- Mg<sub>2</sub>ZnIn intermetallic (space group P4/mmm): ML-r2SCAN (remark: without LO-TO splitting) highest zone-center phonon frequency 235 cm-1
- beryllium aluminum nitride (Be<sub>3</sub>Al<sub>2</sub>N<sub>4</sub>) (space group I4/mmm): ML-r2SCANh (remark: without LO-TO splitting) highest zone-center phonon frequency 1011 cm-1
- yttrium oxyfluoride (space group R-3m): ML-r2SCAN (remark: without LO-TO splitting) highest zone-center phonon frequency 507 cm-1
- barium strontium oxide (Ba<sub>3</sub>SrO<sub>4</sub>) (space group R-3m): ML-r2SCAN (remark: without LO-TO splitting) highest zone-center phonon frequency 404 cm-1
- silver bismuth molybdenum fluoride (Ag<sub>8</sub>Bi<sub>7</sub>MoF<sub>32</sub>) (space group C2/m): ML-r2SCAN (remark: without LO-TO splitting) highest zone-center phonon frequency 474 cm-1
- aluminium niobate (space group Pnc2): ML-r2SCAN (remark: without LO-TO splitting) highest zone-center phonon frequency 866 cm-1
- aluminum antimonide (space group Cmcm): ML-r2SCAN+rVV10 (remark: without LO-TO splitting) highest zone-center phonon frequency 303 cm-1
- ThFeSbN (space group P4/nmm): ML-r2SCAN (remark: without LO-TO splitting) highest zone-center phonon frequency 534 cm-1
- CsTiF4·2H2O (space group C2/c): ML-r2SCAN+U (remark: without LO-TO splitting) highest zone-center phonon frequency 3402 cm-1
- hexagonal lithium iodate: ML-r2SCAN (remark: without LO-TO splitting) highest zone-center phonon frequency 817 cm-1
- NiScAlO4 (space group P4122): ML-r2SCAN+U (remark: without LO-TO splitting) highest zone-center phonon frequency 738 cm-1
- RbSiO (space group Cm): ML-r2SCAN (remark: without LO-TO splitting) highest zone-center phonon frequency 1008 cm-1
- LaGdSiO<sub>6</sub> (space group P-31c): ML-r2SCAN (remark: without LO-TO splitting) highest zone-center phonon frequency 811 cm-1
- AgMg<sub>2</sub>H<sub>4</sub>Te (space group P2<sub>1</sub>): ML-r2SCAN+rVV10 (remark: without LO-TO splitting) highest zone-center phonon frequency 2046 cm-1
- CaZn15Se12S4 (space group R3): ML-r2SCAN (remark: without LO-TO splitting) highest zone-center phonon frequency 317 cm-1
- HgRaPF (space group P4/nmm): ML-r2SCAN (remark: without LO-TO splitting) highest zone-center phonon frequency 281 cm-1